# Surrogate-model predictions for materials that may not exist (not first-principles results)

When Dy4N2Se3 (space group P2_1/c) is calculated with ML-r2SCAN+rVV10, the hole mass is 0.83 mₑ.

We ran ML-r2SCAN+rVV10 on K6CaI8 (space group R-3) and found that its hole mass is 4.9 mₑ.

When the sodium tungsten oxide Na2W2O7 (space group Cm) is calculated with ML-r2SCAN, the hole mass is 3.10 mₑ.

When PbSb4Te7 (space group P-3m1) is calculated with ML-r2SCAN, the hole mass is 0.171 mₑ.

When B10H8O8Zn (space group C2/c) is calculated with ML-r2SCAN+rVV10, the hole mass is 4.9 mₑ.

When the sodium lithium titanium fluoride Na2LiTiF6 (space group P2_1/c) is calculated with ML-r2SCAN+U, the hole mass is 26.1 mₑ.

When the cesium rubidium chromium oxide Cs12Rb8Cr5O25 (space group Fm-3m) is calculated with ML-r2SCAN, the hole mass is 11.1 mₑ.

When the aluminum tantalum nitride AlTa3N6 (space group R-3) is calculated with ML-r2SCAN+rVV10, the hole mass is 1.00 mₑ.

When B2Be3N2O3 (space group P-1) is calculated with ML-r2SCAN, the hole mass is 1.47 mₑ.

When the silver hafnium niobium oxide AgHfNbO5 (space group C2/c) is calculated with ML-r2SCAN, the hole mass is 5.6 mₑ.

We ran ML-r2SCAN+rVV10 on Cd(C4H3N2Br)2(SeCN)2 (space group P-1) and found that its hole mass is 3.5 mₑ.

When BeF2H6N2 (space group P2_1/c) is calculated with ML-r2SCAN+rVV10, the hole mass is 4.7 mₑ.

We ran ML-r2SCAN+rVV10 on PoSe (space group P212121) and found that its hole mass is 0.59 mₑ.

When Ac3CuSe9SiTbTl (space group P-1) is calculated with ML-r2SCAN+rVV10, the hole mass is 1.83 mₑ.

We ran ML-r2SCAN+U+rVV10 on K3HfCl6 (space group Cm) and found that its hole mass is 8.1 mₑ.

When the cesium copper oxide Cs2Cu2O5 (space group C2/m) is calculated with ML-r2SCAN+U, the hole mass is 7.4 mₑ.

When B2BaO7Sb2 (space group Pnma) is calculated with ML-r2SCAN, the hole mass is 2.06 mₑ.

When C13H15F3Br2OSe (space group P2_1) is calculated with ML-r2SCAN+rVV10, the hole mass is 8.4 mₑ.

We ran ML-r2SCAN+rVV10 on the sodium radium scandium chloride NaRaScCl6 (space group P-31c) and found that its hole mass is 5.7 mₑ.

When CsAgS6 (space group P-1) is calculated with ML-r2SCAN+rVV10, the hole mass is 1.59 mₑ.

We ran ML-r2SCAN+rVV10 on Ba5As2O2 (space group Ama2) and found that its hole mass is 0.76 mₑ.

We ran ML-r2SCAN+U+rVV10 on the cesium rubidium manganese chloride CsRbMn2Cl6 (space group P6_3/mmc) and found that its hole mass is 7.0 mₑ.

When GaNiP2S2Se3 (space group P-1) is calculated with ML-r2SCAN+rVV10, the hole mass is 2.84 mₑ.

When Cs2O7Si2Sn2 (space group P-1) is calculated with ML-r2SCAN, the hole mass is 3.5 mₑ.

When Ba3OSSe (space group P2_1/m) is calculated with ML-r2SCAN+rVV10, the hole mass is 1.63 mₑ.

When Co2Ge3O8 (space group Pmn2_1) is calculated with ML-r2SCAN, the hole mass is 13.1 mₑ.

When Dy2Ti2O7 (space group Fd-3m) is calculated with an ML model of a calculation of effective masses (r2SCAN on HSE06's structure, without spin-orbit coupling), the avg. mh* is 1.59 mₑ.

We ran ML-r2SCAN on the lithium thulium protactinium sulfide Li5Tm4PaS11 (space group P2_1/m) and found that its hole mass is 1.27 mₑ.

When the zinc nickel manganese oxide ZnNiMnO4 (space group P4_122) is calculated with ML-r2SCAN+U, the hole mass is 3.7 mₑ.

When the magnesium selenide MgSe (space group P4_2/mnm) is calculated with ML-r2SCAN, the hole mass is 1.46 mₑ.

When the potassium sodium lanthanum iodide K2NaLaI6 (space group Fm-3m) is calculated with ML-r2SCAN+rVV10, the hole mass is 1.62 mₑ.

We ran ML-r2SCAN+rVV10 on the lanthanum protactinium sulfide LaPaS4 (space group R-3m) and found that its hole mass is 0.82 mₑ.